Compound, Space group, Method, Interband imaginary permittivity ε″ at 1 eV
MoBGe, I4mm, ML-DFT-r2SCAN, 11.0
Ba₂Pd₅Al₃, Ibam, ML-DFT-r2SCAN, 34.2
LaAg₄, I4/mmm, ML-DFT-r2SCAN, 35.4
ScRuZn, I4mm, ML-DFT-r2SCAN, 17.2
Y₂Pd₃GaAl₄, P4̄m2, ML-DFT-r2SCAN, 29.9
Ba₂Au₆Ge₃, Cmmm, ML-DFT-r2SCAN, 23.2
SrCaAg4, P6/mmm, ML-DFT-r2SCAN, 12.9
Nb5Rh4N, P4/mmm, ML-DFT-r2SCAN, 31.9
Ca2Mg3Ag2Ga, Cm, ML-DFT-r2SCAN, 35.7
V4In3Al, P4/mmm, ML-DFT-r2SCAN, 20.6
WRhIr₂, I4/mmm, ML-DFT-r2SCAN, 47.7
La₂ZnAl₃, Cm, ML-DFT-r2SCAN, 33.7
CoRhAl₂, P4/mmm, ML-DFT-r2SCAN, 24.4
Sr₂YAg₄, Immm, ML-DFT-r2SCAN, 28.5
CaRh₂Ga₃, P6/mmm, ML-DFT-r2SCAN, 31.8
Ba₂CuGa, R3m, ML-r2SCAN+rVV10, 30.4